Estimates, from a fitted model

For each compound: ML-estimated Young's modulus [GPa]; ML-estimated bulk modulus [GPa]; ML-estimated melting point [K]
Al0.72Se0.08Co6.32W0.88: 260, 210, 1531
Rh2CS: 150, 170, 1306
BaGd2Al2O7: 230, 160, 2097
BeIr: 330, 280, 2358
Pd4Ti: 200, 190, 1679
Ti0.56W0.44C: 518, 320, 3105
Sn0.63Ru0.37: 170, 140, 1469
Tb0.9557Si0.0443: 55, 42, 1429
YIrBi: 130, 120, 1821
KTa2AsO8: 110, 67, 1604
H3SeN5: 14, 11, 359
Cd2Co: 90, 78, 941
Sn0.9Ge0.1Se: 43, 34, 931
YbHO2: 140, 110, 1686
CuRhSeO [P4/nmm]: 80, 120, 1299
Ba2LuNbO6: 220, 150, 2753